These calculated values have been blurred a little, so none is exact

Compound; Symmetry; Case; Functional; Remark; Result
θ-Al2O3; -; interstitially diffusing Ge with charge +4; approximate HSE06; In r2SCAN a form with the displaced host atom further from the guest, or the host further rearranged, lies up to 0.2 eV below the lowest compact form; activation energy for migration (along [0 1 0]) 1.3 eV
GeO2; P42/mnm; +2 state of interstitial S, rutile; approximate HSE06; -; long-range migration barrier (along [1 1 0]) 2.5 eV